Machine-learning estimates, not calculations

surrogate r²SCAN+rVV10 run on P-6m2 TaN(10-10) on P63mc InN(10-10) (remark: this method failed a lab check: work of separation) finished: interface separation energy = 1.5 J/m^2
surrogate r²SCAN+rVV10 run on Hf₂Ge(112) [I4/mcm]/Pt₂B(0001) [P6₃/mmc] junction finished: interface separation energy = 4 J/m^2